Rh<sub>2</sub>Al (No. 62) by ML-DFT-r2SCAN → elastic stiffness C11 346 GPa
GeIr2O7 (P-421m) by ML-DFT-r2SCAN → elastic stiffness C11 368 GPa
Rb<sub>2</sub>Ti<sub>2</sub>Cu<sub>5</sub>AgSe<sub>9</sub> (No. 40) by ML-DFT-r2SCAN → elastic stiffness C11 48 GPa
PtSrIr<sub>2</sub>In<sub>2</sub> (No. 164) by ML-DFT-r2SCAN → elastic stiffness C11 199 GPa
La<sub>5</sub>Sc<sub>2</sub>Te<sub>2</sub> (No. 64) by ML-r²SCAN+rVV10 → elastic stiffness C11 72 GPa
Ta<sub>5</sub>Mo<sub>4</sub>Cr (No. 123) by ML-DFT-r2SCAN → elastic stiffness C11 384 GPa
Be<sub>4</sub>ZnCdTe<sub>6</sub> (No. 9) by ML-DFT-r2SCAN → elastic stiffness C11 98 GPa
NaGdAg<sub>6</sub>O<sub>8</sub> (No. 200) by ML-r²SCAN+U → elastic stiffness C11 173 GPa
Hf<sub>2</sub>MnCo<sub>2</sub>Ni<sub>11</sub> (No. 157) by ML-DFT-r2SCAN → elastic stiffness C11 335 GPa
Y<sub>13</sub>Gd<sub>3</sub>O<sub>24</sub> (No. 5) by ML-DFT-r2SCAN → elastic stiffness C11 231 GPa
LuFe<sub>2</sub>Ge<sub>2</sub> (No. 139) by ML-DFT-r2SCAN → elastic stiffness C11 166 GPa
Y<sub>5</sub>CuGa<sub>4</sub> (No. 123) by ML-DFT-r2SCAN → elastic stiffness C11 99 GPa
NbV<sub>6</sub>Ir (No. 38) by ML-DFT-r2SCAN → elastic stiffness C11 308 GPa
Ag<sub>2</sub>Co(CO<sub>2</sub>)<sub>4</sub> (No. 14) by ML-DFT-r2SCAN → elastic stiffness C11 78 GPa
LaAcTc<sub>2</sub>O<sub>10</sub> (No. 115) by ML-DFT-r2SCAN → elastic stiffness C11 81 GPa
dititanium carbide (No. 141) by ML-DFT-r2SCAN → elastic stiffness C11 365 GPa
Zn2NSe (R-3m) by ML-DFT-r2SCAN → elastic stiffness C11 171 GPa
orthorhombic perovskite yttrium orthoscandate by ML-r²SCAN+U → elastic stiffness C11 302 GPa
Ba<sub>5</sub>SrTe<sub>6</sub> (No. 146) by ML-r²SCAN+rVV10 → elastic stiffness C11 56 GPa
CaCrAs<sub>4</sub>O<sub>12</sub> (No. 15) by ML-r²SCAN+U → elastic stiffness C11 100 GPa
Ag<sub>2</sub>In<sub>2</sub>GeS<sub>6</sub> (No. 19) by ML-DFT-r2SCAN → elastic stiffness C11 57 GPa
PaGa<sub>3</sub>BiP<sub>4</sub> (No. 2) by ML-r²SCAN+rVV10 → elastic stiffness C11 112 GPa
Ta<sub>2</sub>Ti<sub>3</sub>Ag (No. 65) by ML-DFT-r2SCAN → elastic stiffness C11 198 GPa
TiPt<sub>7</sub> (No. 139) by ML-DFT-r2SCAN → elastic stiffness C11 345 GPa
Sc<sub>4</sub>GeN<sub>2</sub>S (No. 187) by ML-DFT-r2SCAN → elastic stiffness C11 256 GPa
CuMgPdF<sub>6</sub> (No. 36) by ML-DFT-r2SCAN → elastic stiffness C11 145 GPa
Ca3Pt2P3 (Cmcm) by ML-DFT-r2SCAN → elastic stiffness C11 150 GPa
Mg8Bi2As (P4/mmm) by ML-DFT-r2SCAN → elastic stiffness C11 72 GPa
FeB2S4O16 (P-1) by ML-r²SCAN+rVV10 → elastic stiffness C11 80 GPa
GaPtZn<sub>2</sub> (No. 123) by ML-DFT-r2SCAN → elastic stiffness C11 179 GPa
NiTiTeO6 (P42nm) by ML-PBEsol+U → elastic stiffness C11 251 GPa
ScRhPdFe2 (I-4m2) by ML-DFT-r2SCAN → elastic stiffness C11 200 GPa